Estimates, from a fitted model

For each compound: ML-estimated ionisation energy [eV]; ML-estimated coefficient of linear thermal expansion [×10⁻⁶ K⁻¹]; ML-estimated band gap [eV]; ML-estimated thermal conductivity [W/(m K)]
LaSeCl: 6.35 15.9 2.59 1.4
BaMg2As2: 4.30 13.3 1.55 4.9
Cc MgSe4Br2N4O4: 6.95 26.0 2.76 1.6
Bi2CuCs5I9Br4: 5.80 34.2 1.61 0.20
rubidium tin trichloride: 6.53 29.5 3.45 0.65
CuAsS2: 5.40 11.6 1.63 1.8
SnH6I3NO: 5.52 28.1 2.14 0.75
CCl3H6NZr: 7.41 25.9 3.76 1.4